Neural-network predictions:

compound, space group, theory, remark, result
RuP4, P21/c, ML-r²SCAN, -, hole mass 0.7 m_e
1L MoS₂ in contact with Pd(110), -, ML-r2SCAN+rVV10 with HSE06 band edges, this method failed a lab check, electron barrier 0.9 eV
interface between Au(111) and CaCO₃(101̄4) (calcite type), -, ML-r2SCAN+rVV10 with HSE06 band edges, -, electron barrier 4.5 eV
monolayer WSSe (S side down) on Co(10-10), -, ML-r2SCAN+rVV10, -, unrelaxed work of separation 1.1 J/m²